Values estimated by a neural network for materials that may not exist (not first-principles results).

Q: What does ML-DFT (r2SCAN) give for Hf3TiSn2P2 (P3m1, #156)?
A: The wavelength of the reflectance dip is 559 nm.

Task: estimate the ML-DFT (r2SCAN) result for Pt3Cu (Cmmm, #65).
Answer: wavelength of the reflectance dip 462 nm